- CuZn(110)–zircon-structured YVO4(100) interface: ML-r²SCAN+rVV10 (remark: this method failed a lab check) interface separation energy 0.61 J/m^2
- largely disordered Ti3Cd on a HfO2 substrate, interfacial oxygen 2 nm⁻²: ML-DFT-r2SCAN (remark: a learned potential made the glass; this method failed a lab check) effective gate work function φ_m,eff 3.62 eV